formula & space group & method & mean electron mass [m_e] \\
\hline
Sr₂FeNiF₁₂ & P4₂mc, tetragonal & ML-r2SCAN+U & 8 \\
Li₅Cu₂Fe₅O₁₂ & C2, monoclinic & ML-r2SCAN+U & 6 \\